Estimated by a model fitted to DFT

Calculations on Ti(0001) in contact with anatase-type TiO2(101) with estimated r2SCAN+rVV10 (remark: this method failed a lab check: a work of adhesion's change between two substrates) yield a W_sep of 3.26 J/m².
With estimated r2SCAN+rVV10, we obtain for Fm-3m Co2MnSi(111) on P42/mbc PdSe(100) (remark: this method failed a lab check: work of separation) a W_sep of 3.03 J/m².
Calculations on Co2FeSi(100)/W2B(211) with estimated r2SCAN+rVV10 yield a W_sep of 5.02 J/m².
With estimated r2SCAN+rVV10, we obtain for Pnma NiSi(011) on Fm-3m TbN(100) (remark: this method failed a lab check: work of separation) a W_sep of 2.25 J/m².
With estimated r2SCAN+rVV10, we obtain for Hf(10-11)/SrAg5(10-10) a W_sep of 2.67 J/m².
Calculations on Fm-3m KCl(100) on Ia-3 Sc2O3(100) with estimated r2SCAN+rVV10 yield a W_sep of 0.85 J/m².
With estimated r2SCAN+rVV10, we obtain for HfB2(10-11)/AgI(111)B (remark: this method failed a lab check: work of separation) a W_sep of 1.29 J/m².
With estimated r2SCAN+rVV10, we obtain for SnO2(100)/MgTiO3(10-14) a W_sep of 1 J/m².
With estimated r2SCAN+rVV10, we obtain for Pnma Sb2Se3(100) on P4/nmm CaHI(001) a W_sep of 0.17 J/m².
With estimated r2SCAN+rVV10, we obtain for Ti2O(0001)/hexagonal YSi2(10-11) a W_sep of 3.42 J/m².
With estimated r2SCAN+rVV10, we obtain for Er2O2Se(01-11)/Ca2Ge(001) a W_sep of 0.92 J/m².
Calculations on Ca(111) in contact with ZrSi2(001) with estimated r2SCAN+rVV10 (remark: this method has passed no lab check, and failed one on pairs that react) yield a W_sep of 1.9 J/m².